Neural-network predictions for known or invented materials (not first-principles results):

ML-DFT-r2SCAN run on amorphous Al60B26P14 oxide (remark: a learned potential made the glass) finished: zero-frequency dielectric constant = 6.03
ML-DFT-r2SCAN run on amorphous silicon aluminum hafnium oxynitride (Si₀.₄₁Al₀.₃₈Hf₀.₂₁O₁.₃₁₆N₀.₃₂₉) (remark: a learned potential made the glass) finished: zero-frequency dielectric constant = 9.2
ML-DFT-r2SCAN run on amorphous Hf₀.₆₈Sr₀.₁₈Al₀.₁₄O₁.₇₅ (remark: a learned potential made the glass) finished: zero-frequency dielectric constant = 16.1
ML-DFT-r2SCAN run on amorphous As₀.₅₃Te₀.₂₄Si₀.₂₃ (remark: a learned potential made the glass) finished: zero-frequency dielectric constant = 14.2
ML-DFT-r2SCAN run on amorphous Hf₀.₅₈Al₀.₃₈Ti₀.₀₄O₁.₈₁ (remark: a learned potential made the glass) finished: zero-frequency dielectric constant = 15.6
ML-DFT-r2SCAN run on amorphous Ta41La33Hf26 oxide (remark: a learned potential made the glass) finished: zero-frequency dielectric constant = 20.6
ML-DFT-r2SCAN run on amorphous Al₀.₇₉Ta₀.₂₁Ox (remark: a learned potential made the glass) finished: zero-frequency dielectric constant = 10.6
ML-DFT-r2SCAN run on amorphous Ca₀.₄₉Si₀.₄₄Nb₀.₀₇O₁.₅₄ (remark: a learned potential made the glass) finished: zero-frequency dielectric constant = 9.6
ML-DFT-r2SCAN run on amorphous Si₀.₅₆La₀.₂₁Ti₀.₁₆Al₀.₀₇O₁.₈₆ (remark: a learned potential made the glass) finished: zero-frequency dielectric constant = 9.9
ML-DFT-r2SCAN run on amorphous Cu65Al19Pb16 oxide (remark: a learned potential made the glass) finished: zero-frequency dielectric constant = 13.8
ML-DFT-r2SCAN run on amorphous Sc83N17 oxynitride with 15% N (remark: a learned potential made the glass) finished: zero-frequency dielectric constant = 21.7
ML-DFT-r2SCAN run on amorphous As₀.₄Sb₀.₃₂S₀.₂Se₀.₀₈ (remark: a learned potential made the glass) finished: zero-frequency dielectric constant = 24.1
ML-DFT-r2SCAN run on amorphous Ag52Zn45Sn3 oxide (remark: a learned potential made the glass) finished: zero-frequency dielectric constant = 15.3
ML-DFT-r2SCAN run on amorphous Se₀.₆₇Ge₀.₁₉Sb₀.₁₄ (remark: a learned potential made the glass) finished: zero-frequency dielectric constant = 11.9
ML-DFT-r2SCAN run on amorphous silicon boron aluminum oxynitride (Si₀.₇₅B₀.₂₁Al₀.₀₄O₀.₀₆₄N₁.₂₀₈) (remark: a learned potential made the glass) finished: zero-frequency dielectric constant = 8.1
ML-DFT-r2SCAN run on amorphous Ta90Si10 oxide (remark: a learned potential made the glass) finished: zero-frequency dielectric constant = 16.6